Estimates from a network trained on simulations for real and hypothetical materials (not simulated directly):

| formula | symmetry | system | functional | result |
|---|---|---|---|---|
| MgBe2H6 | C2/c | temperature: 300 | ML-r2SCAN+rVV10 | average lattice thermal conductivity κ_L at 300 K without isotope scattering (Boltzmann transport equation, r2SCAN) 8 W/m·K |
| wurtz-kesterite Ag₂FeSiS₄ | - | at 300 K | ML-r2SCAN | monoisotopic lattice thermal conductivity 0.6 W/m·K |
| CaSn2O2N2 | P-3 | at 300 K | ML-r2SCAN | monoisotopic lattice thermal conductivity 10 W/m·K |
| In₄SbP₃ | P4̄m2 | at 300 K | ML-r2SCAN+rVV10 | monoisotopic lattice thermal conductivity 17 W/m·K |
| ScGe₃BiSe₆ | P1̄ | - | ML-r2SCAN+rVV10 | average lattice thermal conductivity κ_L at 300 K without isotope scattering (Boltzmann transport equation, r2SCAN) 1.5 W/m·K |
| B2CoCrO6 | R-3 | at 300 K | ML-r2SCAN+U | monoisotopic lattice thermal conductivity 48 W/m·K |
| Ra2ZnTe3 | Pnma | temperature: 300 | ML-r2SCAN | average lattice thermal conductivity κ_L at 300 K without isotope scattering (Boltzmann transport equation, r2SCAN) 0.8 W/m·K |
| Li2CdVSe4 | P-42m | temperature: 300 | ML-r2SCAN | average lattice thermal conductivity κ_L at 300 K without isotope scattering (Boltzmann transport equation, r2SCAN) 2.5 W/m·K |
| normal spinel nickel aluminum oxide | - | temperature: 300 | ML-r2SCAN | average lattice thermal conductivity κ_L at 300 K without isotope scattering (Boltzmann transport equation, r2SCAN) 27 W/m·K |
| HgZn₃S₄ | P4̄3m | at 300 K | ML-r2SCAN+rVV10 | monoisotopic lattice thermal conductivity 5 W/m·K |
| Ba₂ZnSi₂O₇ | P4̄2₁m | at 300 K | ML-r2SCAN | monoisotopic lattice thermal conductivity 3 W/m·K |
| Ba₂Mg₂MnF₁₀ | C2/m | at 300 K | ML-r2SCAN+U | monoisotopic lattice thermal conductivity 1.5 W/m·K |